Approximate values: calculated results with some random noise added.

Modelling B$_\text{i}$ migration in β-Ga$_{2}$O$_{3}$ (triply positive) with approximate r2SCAN meta-GGA, one finds that the upper bound on the migration barrier in the (2 0 -1) plane is 1.52 eV.
Approximate r2SCAN meta-GGA | Ti$_\text{i}$ migration in polar orthorhombic HfO$_{2}$ (net charge +4) | upper bound on the migration barrier in the (0 1 0) plane | about 3.2 eV
If you need the upper-bound estimate of the three-dimensional migration energy barrier for interstitial vanadium diffusion in monoclinic ZrO$_{2}$ (doubly positive, unpaired electrons: 3), approximate r2SCAN meta-GGA gives about 3.32 eV.
Evaluating the upper-bound estimate of the three-dimensional migration energy barrier for Zr-vacancy-assisted migration of Zr-site La in monoclinic ZrO$_{2}$ (net charge -5) with approximate r2SCAN meta-GGA gives about 4.33 eV.
The upper-bound estimate of the three-dimensional migration energy barrier that approximate r2SCAN meta-GGA assigns to Ni migration by the interstitial mechanism in HfO2 (P21/c, monoclinic, charge 0) is about 2.85 eV.
In this work, the upper-bound estimate of the three-dimensional migration energy barrier for O-vacancy-assisted migration of O-site F in rutile GeO$_{2}$ (triply positive) (remark: The guest and the vacancy have formal charges of one sign, so they may repel, and be kept together only by the definition) at the approximate r2SCAN meta-GGA level is about 2.0 eV.
When Ti-vacancy-assisted migration of Ti-site Al in C54 TiSi$_{2}$ is treated with approximate r2SCAN meta-GGA, the upper-bound estimate of the three-dimensional migration energy barrier is 4.2 eV.
Evaluating the upper bound on the migration barrier in the (0 0 1) plane for F migration by the interstitial mechanism in Al2O3 (C2/m, θ-phase, charge -1) with approximate r2SCAN meta-GGA gives about 2.21 eV.
For the upper bound on the migration barrier in the (1 0 0) plane of Sn migration by the interstitial mechanism in Ga2O3 (C2/m, β-phase, charge +4) (remark: r2SCAN's barrier changed by +0.36 eV from the smaller supercell to the larger, so it may not be converged in the cell's size; In r2SCAN a form with the displaced host atom further from the guest, or the host further rearranged, lies up to 0.5 eV below the lowest compact form), approximate r2SCAN meta-GGA yields 2.52 eV.
Based on approximate r2SCAN meta-GGA, the upper-bound estimate of the three-dimensional migration energy barrier for Ge$_\text{i}$ migration in bulk 2H-MoS$_{2}$ (net charge 0) (remark: r2SCAN's barrier changed by -0.16 eV from the smaller supercell to the larger, so it may not be converged in the cell's size) is estimated at 3.3 eV.
This section concerns Zr-vacancy-assisted migration of Zr-site Si in monoclinic ZrO$_{2}$ (net charge -4), whose upper-bound estimate of the three-dimensional migration energy barrier in approximate r2SCAN meta-GGA is about 4.4 eV.
Note that the approximate r2SCAN meta-GGA upper-bound estimate of the three-dimensional migration energy barrier for Sb$_\text{i}$ migration in tetragonal SnO (singly negative) is about 0.99 eV.
The upper bound on the migration barrier in the (1 0 0) plane obtained with approximate r2SCAN meta-GGA for Hf-vacancy-assisted migration of Hf-site Al in monoclinic HfO$_{2}$ (net charge -5) (remark: The guest and the vacancy have formal charges of one sign, so they may repel, and be kept together only by the definition) is about 2.3 eV.
Note on Au$_\text{i}$ migration in rutile SnO$_{2}$ (singly positive): upper-bound estimate of the three-dimensional migration energy barrier with approximate r2SCAN meta-GGA is about 0.92 eV.
